ML estimates for materials that may not exist (not calculations)

BaGeTe3 (R3c)
functional: ML-HSE06 with spin-orbit coupling
estimated band gap: 0.49 eV

Sc4GeS3 (I4/mmm)
functional: ML-hybrid DFT (HSE06)
estimated band gap: 0.00 eV

iron gallium oxide (Fe3GaO6) (P63/mcm, hexagonal)
functional: ML-hybrid DFT (HSE06)
estimated band gap: 2.98 eV

K3MnO4 (potassium hypomanganate) (P213, cubic)
functional: ML-hybrid DFT (HSE06)
estimated band gap: 3.83 eV

InGaGe2Si5As2 (P1, triclinic)
functional: ML-hybrid DFT (HSE06)
estimated band gap: 1.23 eV

Sr2YZrO6 (P21/c)
functional: ML-hybrid DFT (HSE06)
estimated band gap: 0.00 eV

ordered Zr0.625Ti0.375N (R-3m, rhombohedral)
functional: ML-hybrid DFT (HSE06)
estimated band gap: 0.00 eV

Cu2NiGeO4 (P2/m)
functional: ML-hybrid DFT (HSE06)
estimated band gap: 2.27 eV

Li2In2Ga5CuTe12 (I-42m, tetragonal)
functional: ML-hybrid DFT (HSE06)
estimated band gap: 1.46 eV

tin gallium hydride (Sn8Ga3H24) (P-1, triclinic)
functional: ML-hybrid DFT (HSE06)
estimated band gap: 2.70 eV

TlHP2O7 (P21/c, monoclinic)
functional: ML-hybrid DFT (HSE06)
estimated band gap: 3.91 eV

NH4In4Br5 (P-4, tetragonal)
functional: ML-hybrid DFT (HSE06)
estimated band gap: 2.19 eV

ZrPt2O6 (P42/mnm)
functional: ML-DD-r2SCANH with spin-orbit coupling
estimated band gap: 2.25 eV

B4Nd2O9 (P-3c1, trigonal)
functional: ML-hybrid DFT (HSE06)
remark: 4f levels left out
estimated band gap: 6.67 eV

hafnium gallium selenide (HfGa26Se27) (F-43m, cubic)
functional: ML-hybrid DFT (HSE06)
estimated band gap: 1.00 eV

potassium bismuth plutonium sulfide (K3Bi3PuS8) (R-3m, rhombohedral)
functional: ML-hybrid DFT (HSE06)
estimated band gap: 1.88 eV

KTaBr2F4 (Pnma, orthorhombic)
functional: ML-hybrid DFT (HSE06)
estimated band gap: 4.76 eV

LaMgZnP2 (Fmmm)
functional: ML-hybrid DFT (HSE06)
estimated band gap: 0.00 eV

strontium beryllium tin antimonide (SrBe7Sn8Sb16) (I-4, tetragonal)
functional: ML-HSEsol
estimated band gap: 0.44 eV

Rb2AgPS4 (P-1, triclinic)
functional: ML-hybrid DFT (HSE06)
estimated band gap: 3.45 eV

potassium plutonium nickel chloride (K21Pu7NiCl44) (Immm, orthorhombic)
functional: ML-hybrid DFT (HSE06)
estimated band gap: 2.78 eV

Te3SnO7 (P42/mmc, tetragonal)
functional: ML-hybrid DFT (HSE06)
estimated band gap: 2.73 eV

manganese scandium oxide (MnScO2) (R-3m, rhombohedral)
functional: ML-QSGW
estimated band gap: 3.39 eV

cobalt technetium iron nitride (CoTc2FeN4) (P3, trigonal)
functional: ML-hybrid DFT (HSE06)
estimated band gap: 0.00 eV

potassium neptunium sulfide (K5NpS5) (C2/m, monoclinic)
functional: ML-hybrid DFT (HSE06)
estimated band gap: 1.68 eV

C4H4MgIGe2S (P-1, triclinic)
functional: ML-hybrid DFT (HSE06)
estimated band gap: 2.74 eV

terbium bismuth oxide (Tb3Bi13O24) (C2, monoclinic)
functional: ML-hybrid DFT (HSE06)
remark: 4f levels left out
estimated band gap: 3.04 eV

schafarzikite-type MnSb2O4
functional: ML-hybrid DFT (HSE06)
estimated band gap: 2.55 eV

Mg3V2Cd3Ga13O28 (P21, monoclinic)
functional: ML-hybrid DFT (HSE06)
estimated band gap: 1.31 eV

Ba16O15Se (Im-3m, cubic)
functional: ML-hybrid DFT (HSE06)
estimated band gap: 3.10 eV

Tl2BeGeCl6 (R-3, rhombohedral)
functional: ML-hybrid DFT (HSE06)
estimated band gap: 3.88 eV

(NO2)SbF6 (nitronium hexafluoroantimonate) (C2/m, monoclinic)
functional: ML-hybrid DFT (HSE06)
estimated band gap: 6.14 eV